# Neural-network predictions for materials that may not exist (not simulated directly)

When Rb2Sr2Ca5 (space group P-3m1) is calculated with ML-r2SCAN+rVV10, the predicted energy band gap is 0.0 eV.
When the (100) face of titanium oxide TiO2 (space group Pnma) is calculated with ML-r2SCAN+U, the surface energy γ is 0.6 J/m^2.
When YNiBi(100) on top of Rh(111) is calculated with ML-r2SCAN+rVV10 (remark: this method failed a lab check), the work of separation is 3.2 J/m^2.
When the In0.875Al0.125P–In0.6875Al0.1875Ga0.125As heterointerface on a (110) InAs0.25P0.75 substrate is calculated with ML-HSE06 + spin-orbit coupling (remark: this method failed a lab check), the valence band offset E_v(In0.875Al0.125P) − E_v(In0.6875Al0.1875Ga0.125As) is -0.4 eV.